formula; symmetry; system; method; remark; acceptor ionization energy (0/-) [eV]
Ba3Mn2O7; Fmm2; Br on O's site; ML-hybrid DFT (HSE06); further charges may be stable; 2.68
BaYCuSe3; Cmcm; K at the Ba position; ML-hybrid DFT (HSE06); further charges may be stable; 0.02